{"formula": "AlSi3C3N", "sg": "#2", "xc": "ML-r2SCAN", "binding energy of the hole polaron [meV]": 93}
{"formula": "BaPtSb", "sg": "P63/mmc", "xc": "ML-r2SCAN", "density [g/cm3]": 8.56}
{"formula": "Sc3TaC8", "sg": "R3m", "xc": "ML-r2SCAN", "energy of cohesion [eV per atom]": 7.08}
{"formula": "MgZn2P2", "sg": "P-4m2", "case": "at 300 K", "xc": "ML-r2SCAN", "c-axis lattice thermal conductivity [W m⁻¹ K⁻¹]": 2.13}